# A fitted model's guesses for materials that may not exist

[ML-r2SCANh] Na2BeGeAs2 [Cc]: electronic permittivity = 8
[ML-DFT-r2SCAN] InVO4 (indium vanadate) [I4_1/amd], (001) facet: ionization potential = 8.0 eV